Machine-learning estimates, not calculations

{"formula": "ZrSiO4", "sg": "I41/amd", "case": "C migration by the vacancy mechanism, zircon-type, on O's site, paired with a vacancy of O, charge -2", "xc": "ML-estimated r2SCAN", "activation energy for migration [eV]": 3.92}
{"formula": "InGaZnO4", "sg": "P2/m", "case": "substitutional Zn on the Ga site adjacent to substitutional Cd on the Ga site, an ordered alloy", "xc": "ML-predicted HSE06", "binding energy for Cd_Ga(0) + Zn_Ga(0) → Cd_Ga–Zn_Ga(0) [eV]": 0.24}
{"formula": "hexagonal BN", "case": "interstitial N atom adjacent to an interstitial K atom", "xc": "ML-predicted HSE06", "binding energy (positive if they attract) (Fermi level at the valence band's top) [eV]": -0.42}
{"formula": "HfZrO4", "sg": "Pc", "case": "nearest-neighbor pair of Si at a Hf site and a Be_Hf substitution, an ordered alloy", "xc": "estimated HSE06", "remark": "shallow levels aren't counted", "location of ε(+2/+1) above the valence band edge [eV]": 0.59}
{"formula": "wurtzite GaN", "case": "tin replacing a gallium atom next to an extra, interstitial beryllium atom", "xc": "estimated HSE06", "binding energy (positive if they attract) (Fermi level at the conduction band's bottom) [eV]": 0.06}
{"formula": "alpha-Al2O3", "case": "interstitial Co next to interstitial O", "xc": "ML-HSE06", "pair binding energy (Co_i(+2) + O_i(+1) → Co_i–O_i(+3)) [eV]": 0.08}
{"formula": "monoclinic HfO2", "sg": "P21/c", "case": "complex of a C_O substitution and Li at a Hf site", "xc": "ML-HSE06", "stabilization energy of the pair in C_O(+6) + Li_Hf(-3) → C_O–Li_Hf(+3) [eV]": 5.28}
{"formula": "anatase TiO2", "case": "In_Ti-V_O complex", "xc": "ML-HSE06", "remark": "shallow levels aren't counted", "location of ε(+2/+1) above the valence band edge [eV]": 0.63}
{"formula": "monoclinic Ga2O3", "case": "arsenic at an oxygen site next to tellurium in place of one oxygen atom", "xc": "estimated HSE06", "remark": "shallow levels aren't counted", "transition level above valence band (+5/+3) [eV]": 1.04}
{"formula": "beta-Si3N4", "case": "C on Si's site next to C on Si's site", "xc": "surrogate HSE06", "remark": "shallow levels aren't counted", "ε(-1/-2) − E_V [eV]": 3.8}
{"formula": "wurtzite AlN", "sg": "P63mc", "case": "Fe_Al substitution next to Na substituting for Al", "xc": "estimated HSE06", "binding energy, neutral complex from neutral partners [eV]": 0.5}
{"formula": "sinoite (Si2N2O)", "case": "complex of substitutional Al on the Si sublattice and substitutional Ta on the Si sublattice", "xc": "ML-HSE06", "remark": "shallow levels aren't counted", "transition level above valence band (-1/-2) [eV]": 5.44}
{"formula": "α-quartz SiO2", "case": "one C atom in place of a host O atom paired with the O_i defect at nearest-neighbour distance", "xc": "estimated HSE06", "remark": "shallow levels aren't counted", "-2/-4 level, VBM-referenced [eV]": 7.21}
{"formula": "SiC", "sg": "P63mc", "case": "Mo hopping via vacancies, 4H, on C's site, paired with a vacancy of C, charge -1", "xc": "estimated r2SCAN", "migration barrier [eV]": 4.16}
{"formula": "zinc-blende GaAs", "sg": "F-43m", "case": "As on Ga's site next to In on Ga's site", "xc": "ML-estimated HSE06", "binding energy (positive if they attract) (between neutral defects) [eV]": 0.08}
{"formula": "HfSiO4", "sg": "I41/amd", "case": "Ni_i in charge state +1, zircon-type", "xc": "ML-estimated HSE06", "activation energy for migration [eV]": 0.41}
{"formula": "bixbyite In2O3", "case": "nearest-neighbor pair of a F interstitial and a vacancy on the O site", "xc": "ML-predicted HSE06", "stabilization energy of the pair in v_O(+2) + F_i(-1) → v_O–F_i(+1) [eV]": 1.51}
{"formula": "Rh", "sg": "Fm-3m", "case": "lithium migration by the vacancy mechanism, fcc, on Rh's site, paired with a vacancy of Rh", "xc": "surrogate r2SCAN", "migration barrier [eV]": 1.52}
{"formula": "tetragonal SrTiO3", "case": "Al on Ti's site next to Se on O's site", "xc": "estimated HSE06", "binding energy of the neutral pair [eV]": 0.98}
{"formula": "zinc-blende GaP", "case": "Ta interstitial with charge 0", "xc": "ML-r2SCAN", "migration barrier [eV]": 1.49}
{"formula": "baddeleyite (ZrO2)", "case": "Cl on O's site next to P on Zr's site", "xc": "ML-predicted HSE06", "stabilization energy of the pair in Cl_O(+1) + P_Zr(-1) → Cl_O–P_Zr(0) [eV]": 1.24}
{"formula": "zinc-blende AlAs", "sg": "F-43m", "case": "Cu_Al-O_As pair", "xc": "estimated HSE06", "remark": "shallow levels aren't counted", "transition level above valence band (0/-1) [eV]": 0.52}
{"formula": "SiGe", "sg": "F-43m", "case": "interstitial B atom, q = 0, ordered zinc-blende", "xc": "ML-predicted r2SCAN", "activation energy for migration [eV]": 0.74}
{"formula": "rhombohedral LaAlO3", "case": "Lu on Al's site next to a vacancy of Al", "xc": "ML-estimated HSE06", "E_B (neutral) [eV]": 0.45}
{"formula": "Si", "sg": "Fd-3m", "case": "Al atom at an interstitial site with charge -1, diamond-cubic", "xc": "ML-estimated HSE06", "activation energy for migration [eV]": 0.91}
{"formula": "ZnTe", "sg": "F-43m", "case": "I on Te's site next to interstitial Cr", "xc": "estimated HSE06", "remark": "shallow levels aren't counted", "position of the +2/+1 level above the VBM [eV]": 0.49}
{"formula": "CuAu-I ordered InGaAs2", "sg": "P-4m2", "case": "La on Ga's site next to Na on In's site, an ordered alloy", "xc": "ML-predicted HSE06", "remark": "shallow levels aren't counted", "E_C − ε(-1/-2) [eV]": 0.34}
{"formula": "GeO2", "case": "diffusing Fe interstitials carrying total charge +1, rutile", "xc": "ML-predicted r2SCAN", "migration energy [eV]": 0.34}
{"formula": "Sc2O3", "sg": "Ia-3", "case": "interstitial Pt in charge state 0, bixbyite", "xc": "estimated HSE06", "activation energy for migration [eV]": 1.38}
{"formula": "zinc-blende ZnSe", "case": "Sn-on-Zn substitution as a nearest neighbour of F at an interstitial site", "xc": "ML-estimated HSE06", "pair binding energy for a Fermi level at the valence band's top [eV]": 0.59}
{"formula": "GaSb", "sg": "F-43m", "case": "interstitially diffusing Si, q = +2, zinc-blende", "xc": "ML-predicted r2SCAN", "migration barrier [eV]": 0.93}
{"formula": "2H-MoS2", "sg": "P63/mmc", "case": "Sc_Mo-V_S pair", "xc": "surrogate HSE06", "binding energy (positive if they attract) (Fermi level at the conduction band's bottom) [eV]": -0.22}